Surrogate-model predictions

crystal; space group; case; theory; migration barrier [eV]
bixbyite In2O3; Ia-3; Nb hopping between interstitial positions, q = +5; estimated DFT-HSE06; 1.66
Ir; -; vacancy-assisted diffusion of substitutional P on Ir sites; ML-DFT-r2SCAN; 1.59
bixbyite Sc2O3; Ia-3; Y hopping between interstitial positions, q = +1; ML-DFT-HSE06; 1.74
garnet Y3Al5O12; Ia-3d; Hf hopping between interstitial positions, q = +4; ML-predicted DFT-HSE06; 1.61
GaN; P63mc; Fe migration by the vacancy mechanism, wurtzite, on Ga's site, paired with a vacancy of Ga, charge -1; estimated DFT-r2SCAN; 2.57
zinc-blende ZnS; F-43m; Pt hopping between interstitial positions, q = 0; ML-estimated DFT-r2SCAN; 0.83
tetragonal SrTiO3; I4/mcm; vacancy-assisted diffusion of substitutional F on O sites, q = +3; ML-DFT-r2SCAN; 0.66
ZnO; P63mc; Se migration by the interstitial mechanism, wurtzite, charge 0; ML-predicted DFT-r2SCAN; 0.86
rhombohedral LaAlO3; R-3c; Hf hopping between interstitial positions, q = +4; ML-predicted DFT-r2SCAN; 3.28
Ge; -; Te hopping between interstitial positions, q = +2; surrogate DFT-r2SCAN; 1.47
SiC; P63mc; Ti migration by the interstitial mechanism, 4H, charge 0; estimated DFT-r2SCAN; 2.7
α-quartz SiO2; P3_221; Lu hopping between interstitial positions, q = +3; estimated DFT-r2SCAN; 0.66